Within ML-r2SCAN meta-GGA, La<sub>2</sub>CuNi<sub>3</sub>Sb<sub>4</sub> in P-4m2 is found to have a ρ<sub>0λ</sub> along the best axis of 21 ×10⁻¹⁶ Ω m².

PdPt<sub>3</sub>Co<sub>2</sub> in Pmc2<sub>1</sub> was studied in ML-r2SCAN meta-GGA, where its ρ<sub>0λ</sub> along the best axis equals 8 ×10⁻¹⁶ Ω m².

Within ML-r2SCAN meta-GGA, La<sub>3</sub>Al<sub>2</sub>In<sub>3</sub> in Immm is found to have a ρ<sub>0λ</sub> along the best axis of 22 ×10⁻¹⁶ Ω m².

Sc<sub>5</sub>Co<sub>2</sub>Cu in I4/mcm was studied in ML-r2SCAN meta-GGA, where its ρ<sub>0λ</sub> along the best axis equals 23 ×10⁻¹⁶ Ω m².

SrGa<sub>5</sub> in Cmmm was studied in ML-r2SCAN meta-GGA, where its ρ<sub>0λ</sub> along the best axis equals 11 ×10⁻¹⁶ Ω m².

Sc2Ca4Pt in P4/mbm was studied in ML-r2SCAN meta-GGA, where its ρ<sub>0λ</sub> along the best axis equals 31 ×10⁻¹⁶ Ω m².

Mg<sub>2</sub>CuCa in R-3m was studied in ML-r2SCAN meta-GGA, where its ρ<sub>0λ</sub> along the best axis equals 12 ×10⁻¹⁶ Ω m².

Co3Al in Cmmm was studied in ML-r2SCAN meta-GGA, where its ρ<sub>0λ</sub> along the best axis equals 8 ×10⁻¹⁶ Ω m².

Within ML-r2SCAN meta-GGA, La1 Si6 Sr2 Y1 Zn2 in Cmmm is found to have a ρ<sub>0λ</sub> along the best axis of 19 ×10⁻¹⁶ Ω m².

Within ML-r2SCAN meta-GGA, CaMgAuIn in P4mm is found to have a ρ<sub>0λ</sub> along the best axis of 12 ×10⁻¹⁶ Ω m².

Within ML-r2SCAN meta-GGA, LaPd<sub>4</sub>Bi in Cmmm is found to have a ρ<sub>0λ</sub> along the best axis of 12 ×10⁻¹⁶ Ω m².

Fe<sub>5</sub>Si in Cmmm was studied in ML-r2SCAN meta-GGA, where its ρ<sub>0λ</sub> along the best axis equals 9 ×10⁻¹⁶ Ω m².

Ba5Sn6Ir4 in Cm was studied in ML-r2SCAN meta-GGA, where its ρ<sub>0λ</sub> along the best axis equals 23 ×10⁻¹⁶ Ω m².

Within ML-r2SCAN meta-GGA, NdSiNb in P-62m is found to have a ρ<sub>0λ</sub> along the best axis of 18 ×10⁻¹⁶ Ω m².

Within ML-r2SCAN meta-GGA, Pd<sub>3</sub>Mn<sub>9</sub>In<sub>2</sub> in Immm is found to have a ρ<sub>0λ</sub> along the best axis of 17 ×10⁻¹⁶ Ω m².

Zn5GaAl2 in Immm was studied in ML-r2SCAN meta-GGA, where its ρ<sub>0λ</sub> along the best axis equals 7 ×10⁻¹⁶ Ω m².

Within ML-r2SCAN meta-GGA, Ca<sub>2</sub>Pt<sub>4</sub>Sn<sub>3</sub>As in Cmcm is found to have a ρ<sub>0λ</sub> along the best axis of 14 ×10⁻¹⁶ Ω m².

Ni<sub>2</sub>RuIr<sub>2</sub> in Immm was studied in ML-r2SCAN meta-GGA, where its ρ<sub>0λ</sub> along the best axis equals 5.0 ×10⁻¹⁶ Ω m².

Ta<sub>2</sub>Pt<sub>9</sub>Cu in P4/mmm was studied in ML-r2SCAN meta-GGA, where its ρ<sub>0λ</sub> along the best axis equals 20 ×10⁻¹⁶ Ω m².

Within ML-r2SCAN meta-GGA, Ce<sub>2</sub>Al<sub>2</sub>Fe<sub>3</sub>Si<sub>3</sub>Ge in P2<sub>1</sub>/m is found to have a ρ<sub>0λ</sub> along the best axis of 28 ×10⁻¹⁶ Ω m².

Within ML-r2SCAN meta-GGA, Ba4SrZn5 in P4/mmm is found to have a ρ<sub>0λ</sub> along the best axis of 15 ×10⁻¹⁶ Ω m².

Hf<sub>3</sub>RhAl<sub>3</sub>V<sub>2</sub> in P-62m was studied in ML-r2SCAN meta-GGA, where its ρ<sub>0λ</sub> along the best axis equals 17 ×10⁻¹⁶ Ω m².

Within ML-r2SCAN meta-GGA, La2PtAuZn4 in Amm2 is found to have a ρ<sub>0λ</sub> along the best axis of 14 ×10⁻¹⁶ Ω m².

MgGaAg<sub>4</sub>Ru<sub>10</sub> in I4/mmm was studied in ML-r2SCAN meta-GGA, where its ρ<sub>0λ</sub> along the best axis equals 8 ×10⁻¹⁶ Ω m².

Within ML-r2SCAN meta-GGA, BaCaCo2Au4 in Amm2 is found to have a ρ<sub>0λ</sub> along the best axis of 23 ×10⁻¹⁶ Ω m².

Within ML-r2SCAN meta-GGA, Pr<sub>2</sub>FeAgO in P4/mmm is found to have a ρ<sub>0λ</sub> along the best axis of 19 ×10⁻¹⁶ Ω m².

Within ML-r2SCAN meta-GGA, HfCo3Ga2 in Cmmm is found to have a ρ<sub>0λ</sub> along the best axis of 14 ×10⁻¹⁶ Ω m².

Nb<sub>5</sub>Po<sub>4</sub> in I4/m was studied in ML-r2SCAN meta-GGA, where its ρ<sub>0λ</sub> along the best axis equals 19 ×10⁻¹⁶ Ω m².

Within ML-r2SCAN meta-GGA, BaPt<sub>2</sub>Sn<sub>2</sub> in P2<sub>1</sub>/m is found to have a ρ<sub>0λ</sub> along the best axis of 14 ×10⁻¹⁶ Ω m².

Within ML-r2SCAN meta-GGA, Lu<sub>2</sub>ZnP in Amm2 is found to have a ρ<sub>0λ</sub> along the best axis of 11 ×10⁻¹⁶ Ω m².

Within ML-r2SCAN meta-GGA, Co<sub>4</sub>AuAl<sub>5</sub> in P4/mmm is found to have a ρ<sub>0λ</sub> along the best axis of 14 ×10⁻¹⁶ Ω m².

Mn3In4FeNi18Ir4 in Pmmn was studied in ML-r2SCAN meta-GGA, where its ρ<sub>0λ</sub> along the best axis equals 14 ×10⁻¹⁶ Ω m².